Estimates, from a fitted model

# ML-estimated band gap [eV]; ML-estimated volume per atom V₀ [Å³]
K2Si2Cd3Se8: 2.56, 28.0
InGa(BO3)2: 5.18, 9.48
Zr2TlB3S10 (I41/a): 2.31, 21.4
TbTlSe4: 1.22, 26.9
AgAsO2: 2.87, 14.91
LaYSe3: 1.57, 26.7
BaFBiSe2: 0.88, 27.0
Ga0.75Al0.25H3 (R-3c): 5.64, 12.76
Cs0.48Rb0.52SnI3: 1.43, 43.9
EuSb2S1.6Se2.4: 1.00, 26.7
CsMgVS4 (Cmcm): 1.73, 27.8
Nb11(CuO15)2: 2.13, 11.66
SnCoSe2: 0.54, 21.3
AlCdGaS4: 3.70, 22.5
Zr6In32S21 (P31m): 1.00, 24.1
GdYSbClO4 (P4/mmm): 2.75, 15.99